ML-r2SCAN with HSE06 band edges gives a magnesium self-interstitial (Mg_i) in Y2MgO4 (C2/m) (growth conditions giving the lowest defect formation energy) (remark: further charges may be stable) a formation energy with Fermi level in mid gap of -1.04 eV.